A fitted model's guesses for real and hypothetical materials (not simulated directly).

We ran ML-r2SCAN on ZrNi4P2 (zirconium nickel phosphide) (space group P4_2/mnm) and found that its B0 is 214 GPa. When I41/amd YPO4(100) on I-43d Bi4Ge3O12(100) is calculated with ML-r2SCAN+rVV10 with HSE06 band edges, the VBM of YPO4 relative to Bi4Ge3O12 is -0.8 eV. We ran ML-r2SCAN on amorphous Zn61Si28Pt11 oxide (remark: a learned potential made the glass) and found that its static dielectric constant is 10. We ran ML-r2SCAN on CaGaGeH (space group P3m1) and found that its electronic part of the relative permittivity at the r²SCAN level is 14.